According to ML-r2SCAN with HSE06 band edges, hydrogen at an interstitial site in tetragonal SnO2 (P42/mnm, no. 136) (growth conditions giving the lowest defect formation energy) (remark: further charges may be stable) has an E_form at the VBM (q = +1) of -1.91 eV.
According to ML-r2SCAN+rVV10 with HSE06 band edges, a samarium substitutional on germanium in rhombohedral MgGeTe2 (R-3m, no. 166) (growth conditions giving the lowest defect formation energy) (remark: further charges may be stable) has an E_form at the VBM (q = +1) of -0.18 eV.
According to ML-r2SCAN with HSE06 band edges, an aluminum substitutional on silicon in tetragonal SiO2 (P42/nmc, no. 137) (growth conditions giving the lowest defect formation energy) (remark: further charges may be stable) has an E_form at the VBM (q = +1) of 1.74 eV.
According to ML-r2SCAN with HSE06 band edges, a carbon substitutional on antimony in cubic Cu3Y3Sb4 (I-43d, no. 220) (growth conditions giving the lowest defect formation energy) (remark: further charges may be stable) has an E_form at the VBM (q = +1) of 4.45 eV.